Machine-learning estimates, not calculations

Crystal & Theory & Remark & Ideal work of separation (W$_{sep}$) [J m-2] \\
\hline
film of Mo$_5$Ge$_3$(101) (I4/mcm) on Sr$_3$SiO$_5$(110) (P4/ncc) & surrogate r2SCAN+rVV10 & this method failed a lab check: work of separation & 1.41 \\
film of Co(10-11) (P6$_3$/mmc) on RuGa$_2$(001) (Fddd) & surrogate r2SCAN+rVV10 & this method failed a lab check: work of separation & 3.91 \\